Rough figures, taken from calculations and perturbed at random

Within approximate HSE06, the Mg_B-H_i complex in h-boron nitride is found to have a transition level below conduction band (0/-2) of 0.81 eV. The C_O-Zr_Al complex in corundum (aluminum(III) oxide) was studied in approximate HSE06 (remark: C_O–Zr_Al(-2) is lower with its parts further apart; C_O–Zr_Al(-2) has rearranged away from the named sites; the host may rearrange around C_O–Zr_Al(-2)), where its transition level below conduction band (-1/-2) equals 0.36 eV.